Neural-network predictions for real and hypothetical materials:

| crystal | symmetry | method | ΔE<sub>f</sub> [eV per atom] |
|---|---|---|---|
| rhombohedral CsCrGeSeS<sub>3</sub> | No. 148 | ML-r2SCAN | -0.9 |